Approximate values from a learned model.

With ML-DFT (r2SCAN), we obtain for amorphous Ta26S30As44 (remark: a learned potential made the glass) an εs of 17.

Calculations on a-Si–Al–O–N (23.6 at.% Si, 15.1 at.% Al, 44.1 at.% O and 17.2 at.% N) with ML-DFT (r2SCAN) (remark: a learned potential made the glass) yield an εs of 6.8.

With ML-DFT (r2SCAN), we obtain for a-Al₂₄.₈Mg₉Ca₅.₁B₃.₉O₅₇.₂ (remark: a learned potential made the glass) an εs of 9.

Calculations on amorphous Zr71Ba16Ti13 oxide with ML-DFT (r2SCAN) (remark: a learned potential made the glass) yield an εs of 21.

Calculations on amorphous Co37Al33Ru20Si10 oxide with ML-DFT (r2SCAN) (remark: a learned potential made the glass) yield an εs of 11.

Calculations on a-Si₁₉.₅Al₁₀.₈B₅.₈O₆₃.₉ with ML-DFT (r2SCAN) (remark: a learned potential made the glass) yield an εs of 4.6.

With ML-DFT (r2SCAN), we obtain for a-Hf₂₂.₇Ti₁₀.₇O₆₆.₇ (remark: a learned potential made the glass) an εs of 22.

With ML-DFT (r2SCAN), we obtain for amorphous Al72Ga19Hf9 oxide (remark: a learned potential made the glass) an εs of 10.

Calculations on amorphous Hf44Pt44Pb12 oxide with ML-DFT (r2SCAN) (remark: a learned potential made the glass) yield an εs of 17.

With ML-DFT (r2SCAN), we obtain for a-Ge₁₄.₈Ga₁₁.₃Te₉.₂O₆₄.₈ (remark: a learned potential made the glass) an εs of 10.

Calculations on a-GeSeS (atomic ratio Ge:Se:S = 37:27:36) with ML-DFT (r2SCAN) (remark: a learned potential made the glass) yield an εs of 9.

With ML-DFT (r2SCAN), we obtain for a-Si–Zr–O–N (30.7 at.% Si, 3.8 at.% Zr, 58.3 at.% O and 7.2 at.% N) (remark: a learned potential made the glass) an εs of 5.1.